Wherever a method is named below, the value is a machine-learned estimate of what it would give, not a calculation or measurement. Some random noise has been added.

At the ML-estimated HSE06 level, the neutral binding energy (referenced to the two isolated neutral defects, positive if pairing is favoured) for the nearest-neighbour pair of the Si_La substitutional defect and the Al vacancy in LaAlO3 is about 7.8 eV.
Method: ML-estimated HSE06; property: neutral binding energy (referenced to the two isolated neutral defects, positive if pairing is favoured); structure: Pd at an interstitial site and the Ba-on-Zr substitution on neighbouring sites in monoclinic ZrO2; value: 5.1 eV.
What does ML-estimated HSE06 give for the binding energy (neutral pair relative to its separate neutral parts, positive if bound) of a pair of adjacent defects in α-Al2O3 comprising As occupying one O site and Au on the Al sublattice? 3.1 eV.
With ML-estimated HSE06, the defect binding energy (pair and separate parts all uncharged, positive means bound) for Ta on the In sublattice paired with an extra Ni atom between lattice sites at nearest-neighbour distance in bixbyite In2O3 is 0.1 eV.
If you need the defect-pair binding energy (all species neutral, positive for attraction) for hexagonal La2O3 with As substituting for La sitting right next to Se at a site normally held by O, ML-estimated HSE06 gives 0.5 eV.
In this work, the pair binding strength (energy by which the neutral pair lies below its separate neutral constituents) for cuprite Cu2O containing As on the O sublattice and substitutional Ge on the Cu site as nearest neighbours at the ML-estimated HSE06 level is 1.6 eV.
The short answer is that the ML-estimated HSE06 neutral complex binding energy for one H atom in an interstitial position next to the Na_Hf substitutional defect in polar orthorhombic HfO2 is 5.12 eV.
With the ML-estimated HSE06 functional, the pair binding energy (energy of the isolated neutral defects minus that of the neutral pair) for the Zr interstitial next to substitutional Be on the Mg site in MgO (Fm-3m) works out to 3.82 eV.
For reference, the ML-estimated HSE06 association energy (energy released on pairing, with all species neutral) for the first-neighbour pair formed by Sb substituting for O and substitutional Cd on the Si site in SiO2 (P3221) is about 6.2 eV.
For the neutral-pair binding energy of one vanadium atom in an interstitial position trapped at a vacant S site in bulk 2H-WS2, ML-estimated HSE06 yields 2.1 eV.
What does ML-estimated HSE06 give for the pair binding strength (energy by which the neutral pair lies below its separate neutral constituents) of the Cr-on-Ti substitution directly beside a vacant Ti site in anatase TiO2? 1.80 eV.
For the defect-pair binding energy (all species neutral, positive for attraction) of a pair of adjacent defects in wurtzite GaN comprising an extra Zr atom between lattice sites and the Cl-on-N substitution, ML-estimated HSE06 yields about -0.58 eV.
If you need the neutral-state binding energy for Ta at a site normally held by Si and substitutional N on the C site on neighbouring sites in SiC (F-43m), ML-estimated HSE06 gives 1.0 eV.
